SrGaP (Pm, No. 6)
functional: ML-DFT (r2SCAN)
remark: without LO-TO splitting
highest phonon wavenumber at q = 0 (without LO–TO splitting): 320 cm-1

SrZnO₂ (Pna2₁, No. 33)
functional: ML-DFT (r2SCAN)
remark: without LO-TO splitting
highest phonon wavenumber at q = 0 (without LO–TO splitting): 580 cm-1

LiGaZrS₄ (P-1, No. 2)
functional: ML-DFT (r2SCAN)
remark: without LO-TO splitting
highest phonon wavenumber at q = 0 (without LO–TO splitting): 395 cm-1

YScN₂ (P3₁21, No. 152)
functional: ML-hybrid DFT (HSE06)
remark: without LO-TO splitting
highest phonon wavenumber at q = 0 (without LO–TO splitting): 718 cm-1

FePO4 (Cmcm)
functional: ML-r2SCAN+U
remark: without LO-TO splitting
highest phonon wavenumber at q = 0 (without LO–TO splitting): 1154 cm-1

GaMg₂TaO₆ (R3, No. 146)
functional: ML-DFT (r2SCAN)
remark: without LO-TO splitting
highest phonon wavenumber at q = 0 (without LO–TO splitting): 793 cm-1

Cu3Sn (Pmmn)
functional: ML-DFT (r2SCAN)
remark: without LO-TO splitting
highest phonon wavenumber at q = 0 (without LO–TO splitting): 217 cm-1

ScTl₂S₄ (Imma, No. 74)
functional: ML-DFT (r2SCAN)
remark: without LO-TO splitting
highest phonon wavenumber at q = 0 (without LO–TO splitting): 334 cm-1

BaGeB₂Se₆ (P1, No. 1)
functional: ML-DFT (r2SCAN)
remark: without LO-TO splitting
highest phonon wavenumber at q = 0 (without LO–TO splitting): 596 cm-1

CdC2O2N2H6I2 (P-1)
functional: ML-r2SCAN+rVV10
remark: without LO-TO splitting
highest phonon wavenumber at q = 0 (without LO–TO splitting): 3665 cm-1

CsSnBi (C222₁, No. 20)
functional: ML-DFT (r2SCAN)
remark: without LO-TO splitting
highest phonon wavenumber at q = 0 (without LO–TO splitting): 171 cm-1

AgInSnS₄ (Imma, No. 74)
functional: ML-DFT (r2SCAN)
remark: without LO-TO splitting
highest phonon wavenumber at q = 0 (without LO–TO splitting): 347 cm-1